{"formula": "tetragonal NiF2(100) on triclinic Te3SeO8(001)", "xc": "ML-r2SCAN+rVV10", "remark": "this method failed a lab check", "work of separation [J/m²]": 0.38}
{"formula": "non-crystalline Ti0.64Si0.24Al0.12Ox", "xc": "ML-r2SCAN+rVV10", "remark": "a learned potential made the glass", "formation energy E_f [eV per atom]": -3.18}
{"formula": "W3Ge", "sg": "Pm-3n, No. 223", "xc": "ML-DFT-r2SCAN", "ħω_p [eV]": 5.86}
{"formula": "ordered Hf0.5Ti0.5O2", "sg": "I41/a, No. 88", "xc": "ML-DFT-HSE06", "formation energy per atom [eV per atom]": -3.44}
{"formula": "K2Eu2SbPS8", "sg": "P1", "xc": "ML-r2SCAN+rVV10", "bulk modulus B [GPa]": 26.1}
{"formula": "InxGa1−xAs (x = 0.6875)/InxAl1−xAs (x = 0.8125) heterojunction, coherently strained to (001)-oriented InP", "xc": "ML-HSE06+SOC", "remark": "this method failed a lab check", "conduction band lineup (In0.8125Al0.1875As measured from In0.6875Ga0.3125As) [eV]": 0.20}
{"formula": "AgNbO3/CaZrO3 on SrZrO3(001)", "xc": "an ML model of a dielectric-dependent hybrid+SOC", "remark": "this method failed a lab check", "conduction band lineup (CaZrO3 measured from AgNbO3) [eV]": 2.59}
{"formula": "InGaAs2", "sg": "I-42d", "case": "interstitial As", "xc": "ML-DFT-HSE06", "remark": "further charges may be stable", "ε(1-/0) − Ev [eV]": 0.93}
{"formula": "PtBi2 contact to CdZnTe2(110)", "xc": "ML-DFT-r2SCAN", "interfacial energy [J/m²]": 0.64}
{"formula": "CaMoCuZr5", "sg": "Imm2, No. 44", "xc": "ML-DFT-r2SCAN", "ħω_p [eV]": 2.68}
{"formula": "HfNb4O12", "sg": "Pm, No. 6", "xc": "ML-DFT-r2SCAN", "shear elastic modulus [GPa]": 57}
{"formula": "Y2BiScO6", "sg": "R-3, No. 148", "xc": "ML-DFT-r2SCAN", "estimated band-gap energy [eV]": 3.50}
{"formula": "MgFe2BiBr6F2", "sg": "Cc", "xc": "ML-DFT-r2SCAN", "effective mass of holes [mₑ]": 19.2}
{"formula": "Fe2Co5Ir", "sg": "I4/mmm, No. 139", "xc": "ML-DFT-r2SCAN", "ħω_p [eV]": 5.83}
{"formula": "SrScCuSe2P", "sg": "P-1", "case": "Mg on Sc's site, in the growth that favours it most", "xc": "ML-r2SCAN+rVV10 with HSE06 band edges", "remark": "further charges may be stable", "E_form (EF at midgap) [eV]": 0.43}
{"formula": "Ba3YIrO6", "sg": "P-421m, No. 113", "xc": "ML-DFT-HSE06", "estimated band-gap energy [eV]": 3.25}
{"formula": "Pr17Dy6AsO36", "sg": "P1, No. 1", "xc": "ML-GW (G₀W₀@HSE06)", "remark": "4f levels left out", "estimated band-gap energy [eV]": 5.49}
{"formula": "MgGe3O7", "sg": "P-1, No. 2", "case": "(01-1)-oriented surface", "xc": "ML-DFT-r2SCAN", "γ_surf [J/m²]": 1.12}
{"formula": "BaSb2F12", "sg": "P-1, No. 2", "case": "Sn replacing Sb", "xc": "ML-DFT-HSE06", "remark": "further charges may be stable", "ε(1-/0) − Ev [eV]": 2.24}
{"formula": "IrTe2 on Si(111)", "xc": "ML-r2SCAN with HSE06 band edges", "remark": "this method failed a lab check", "n-type Schottky barrier height [eV]": 0.56}
{"formula": "In in the Al matrix (T = 500 K)", "xc": "ML-DFT-r2SCAN", "ΔG_seg at grain boundaries [eV]": -0.51}
{"formula": "non-crystalline Si0.38Sr0.25Al0.23La0.14Ox", "xc": "ML-DFT-r2SCAN", "remark": "a learned potential made the glass", "estimated band gap (tail states included) [eV]": 4.34}
{"formula": "MnPa2O5", "sg": "Pbcn", "xc": "ML-r2SCAN+U, with HSE06's ε∞", "low-frequency dielectric constant": 22.1}
{"formula": "Si3Bi4", "sg": "R-3m, No. 166", "xc": "ML-DFT-HSE06", "estimated band-gap energy [eV]": 0.00}